Surrogate-model predictions

P63/mmc Cd(0001) on P4/nmm WO3(001)
functional: ML-predicted r2SCAN+rVV10
remark: this method failed a lab check: work of separation
work of separation (WoS): 0.57 J m⁻²

corundum-type Ga2O3(0001) with a Zr(0001) overlayer
functional: ML-predicted r2SCAN+rVV10
remark: this method failed a lab check: a work of adhesion's change between two substrates
interfacial cleavage energy: 2.59 J m⁻²

BaMoO3(100)/Mg2Sn(110)
functional: ML-predicted r2SCAN+rVV10
remark: this method failed a lab check: work of separation
work of separation (WoS): 1.34 J m⁻²

Cu(110)/Ba2ZrS4(001)
functional: ML-predicted r2SCAN+rVV10
remark: this method failed a lab check: work of separation
work of separation (WoS): 1.21 J m⁻²

R-3m LiPb(10-11) on Fm-3m LuS(100)
functional: ML-predicted r2SCAN+rVV10
work of separation (WoS): 1 J m⁻²

P-3m1 Co2AlSi2(11-20) on Cmcm InI(001)
functional: ML-predicted r2SCAN+rVV10
remark: this method failed a lab check: work of separation
work of separation (WoS): 0.81 J m⁻²

Fm-3m TbAs(100) on I-4 ZnAl2Te4(100)
functional: ML-predicted r2SCAN+rVV10
remark: this method failed a lab check: work of separation
work of separation (WoS): 0.33 J m⁻²

Pnma Ni2Si(100) on C2/c NdB3O6(10-1)
functional: ML-predicted r2SCAN+rVV10
remark: this method failed a lab check: work of separation
work of separation (WoS): 1 J m⁻²

P-3m1 BaMg2P2(0001) on P-3m1 SrMg2Bi2(0001)
functional: ML-predicted r2SCAN+rVV10
work of separation (WoS): 0.86 J m⁻²

W2C(111)/RuGe(100)
functional: ML-predicted r2SCAN+rVV10
remark: this method failed a lab check: work of separation
work of separation (WoS): 3.94 J m⁻²

AlP(110)/Mg3Nb6O11(11-20)
functional: ML-predicted r2SCAN+rVV10
work of separation (WoS): 1.38 J m⁻²

W2C(010)/BeS(110)
functional: ML-predicted r2SCAN+rVV10
remark: this method failed a lab check: work of separation
work of separation (WoS): 2.2 J m⁻²

NbB(010)/Fe3Al2Si4(021)
functional: ML-predicted r2SCAN+rVV10
work of separation (WoS): 4.23 J m⁻²

W5Si3(110)/Pr(0001)
functional: ML-predicted r2SCAN+rVV10
work of separation (WoS): 3.09 J m⁻²

Pbam Ru5Si3(100) on P-3m1 CaO2H2(0001)
functional: ML-predicted r2SCAN+rVV10
remark: this method failed a lab check: work of separation
work of separation (WoS): 0.72 J m⁻²

Fe(110)/hexagonal La(0001)
functional: ML-predicted r2SCAN+rVV10
work of separation (WoS): 3.03 J m⁻²

Mo5Si3(110)/Pt3Si(110)
functional: ML-predicted r2SCAN+rVV10
work of separation (WoS): 4.12 J m⁻²

Mo(100)/Rb2PtS2(001)
functional: ML-predicted r2SCAN+rVV10
remark: this method failed a lab check: work of separation
work of separation (WoS): 0.43 J m⁻²

Re(10-11)/NbB(001)
functional: ML-predicted r2SCAN+rVV10
work of separation (WoS): 5.7 J m⁻²

TiW(110) [bcc (110)]/ZrSiO4(100)
functional: ML-predicted r2SCAN+rVV10
remark: this method failed a lab check: work of separation
work of separation (WoS): 1.77 J m⁻²

P63/mmc Ti3AlC2(0001) on Fm-3m HfB12(111)
functional: ML-predicted r2SCAN+rVV10
work of separation (WoS): 8.4 J m⁻²

GdSb(100)/Ta2Ni(110)
functional: ML-predicted r2SCAN+rVV10
work of separation (WoS): 3.13 J m⁻²

LiTl(111)/Nb4AlC3(0001)
functional: ML-predicted r2SCAN+rVV10
work of separation (WoS): 2.47 J m⁻²

Pnma Ir3Si4(100) on P6/mmm LaGa2(10-12)
functional: ML-predicted r2SCAN+rVV10
work of separation (WoS): 2.58 J m⁻²

Pnma Nb2C(201) on Cmcm NiB(010)
functional: ML-predicted r2SCAN+rVV10
work of separation (WoS): 3.87 J m⁻²

MoP2(111)/hexagonal NbN(10-11)
functional: ML-predicted r2SCAN+rVV10
work of separation (WoS): 3.59 J m⁻²

Ni3Se2(10-11)/Ti3AlN(100)
functional: ML-predicted r2SCAN+rVV10
work of separation (WoS): 2.63 J m⁻²

Ta2GaC(0001)/Hf2Ge(211)
functional: ML-predicted r2SCAN+rVV10
work of separation (WoS): 4.49 J m⁻²

P6/mmm NbAu2(11-20) on P6422 TaSi2(0001)
functional: ML-predicted r2SCAN+rVV10
work of separation (WoS): 3.9 J m⁻²

F-43m CdTe(110) on P21/m V2O5(001)
functional: ML-predicted r2SCAN+rVV10
work of separation (WoS): 0.43 J m⁻²

Pm(0001)/TaSi2(10-10)
functional: ML-predicted r2SCAN+rVV10
work of separation (WoS): 3.24 J m⁻²

Cmcm LaRh(010) on P21/c SrNb2O6(011)
functional: ML-predicted r2SCAN+rVV10
remark: this method failed a lab check: work of separation
work of separation (WoS): 1.18 J m⁻²